Surrogate-model predictions

[estimated HSE06] gallium arsenide (GaAs), (H(i) + Be(Ga)) complex: E_bind (positive if bound) for neutral defects = 2.09 eV
[surrogate HSE06] indium gallium zinc oxide (InGaZnO4) [P2/m], (H(i) + Mg(Zn)) complex, an ordered alloy: E_bind (positive if bound) for E_F at the VBM = 0.03 eV
[ML-estimated HSE06] 4H-SiC [P63mc], C on Si's site next to interstitial Li (remark: shallow levels aren't counted): (1-/1+) thermodynamic transition level above the valence band edge = 2.7 eV
[ML-predicted HSE06] gallium nitride (GaN), (Hf(Ga) + Cu(Ga)) complex: E_bind (positive if bound) for (Cu(Ga)–Hf(Ga))^{×} from Cu(Ga)′ + Hf(Ga)^{•} = 0.62 eV
[ML-estimated HSE06] alpha-SnO [P4/nmm], (Hf(Sn) + C(O)) complex (remark: shallow levels aren't counted): (0/4+) thermodynamic transition level above the valence band edge = 0.23 eV
[ML-estimated HSE06] zinc-blende ZnS [F-43m], Ag on Zn's site next to interstitial Li: E_bind (positive if bound) for (Ag(Zn)–Li(i))^{•} from Ag(Zn)^{×} + Li(i)^{•} = 0.31 eV
[ML-HSE06] aluminum nitride (AlN), (Zr(Al) + Se(N)) complex: E_bind (positive if bound) for (Se(N)–Zr(Al))′ from Se(N)^{×} + Zr(Al)′ = 1.28 eV
[ML-predicted HSE06] cadmium telluride (CdTe), (Ti(Cd) + B(Cd)) complex: E_bind (positive if bound) for E_F at midgap = -0.03 eV
[surrogate HSE06] low quartz (SiO2), (K(i) + F(O)) complex (remark: shallow levels aren't counted): (0/2+) thermodynamic transition level above the valence band edge = 3.86 eV
[estimated HSE06] monoclinic HfO2 [P21/c], (Co(i) + F(O)) complex (remark: shallow levels aren't counted): (2+/3+) thermodynamic transition level below the conduction band edge = 3.21 eV
[ML-estimated HSE06] α-Al2O3, (V(O) + Nb(Al)) complex: E_bind (positive if bound) for (Nb(Al)–V(O))^{••••} from Nb(Al)^{••} + V(O)^{••} = -1.55 eV
[estimated HSE06] ordered Hf0.5Zr0.5O2 [Pc], (Sr(Hf) + Ge(Hf)) complex, an ordered alloy: E_bind (positive if bound) for E_F at midgap = 0.48 eV
[estimated HSE06] diamond cubic Si [Fd-3m], interstitial Co next to interstitial Cr: E_bind (positive if bound) for E_F at the VBM = -0.09 eV
[estimated HSE06] ZrSiO4 [I41/amd], In on Zr's site next to Mg on Zr's site (remark: shallow levels aren't counted): (0/1+) thermodynamic transition level above the valence band edge = 0.28 eV
[ML-r²SCAN] Ge, diffusion of interstitial Au, singly positive: migration barrier = 0.17 eV
[ML-estimated HSE06] tetragonal rutile SnO2, (Cl(i) + Zr(Sn)) complex: E_bind (positive if bound) for (Zr(Sn)–Cl(i))^{••} from Zr(Sn)^{×} + Cl(i)^{••} = 0.5 eV